Estimates for ideal, clean interfaces

ML-r2SCAN+rVV10 gives a Pd2Si(10-10)/β-Co(111) junction a work of separation of 3.4 J/m2. ML-r2SCAN+rVV10 gives a V3Ge(100)/Nb(110) junction a work of separation of 4.5 J/m2. ML-r2SCAN+rVV10 predicts that the Mo(110)/RuO2(110) interface (remark: this method has passed no lab check, and failed one on pairs that react) has a work of separation of 4 J/m2. ML-r2SCAN+rVV10 gives a PrPt2(110)/cubic TaN(100) junction a work of separation of 2.4 J/m2.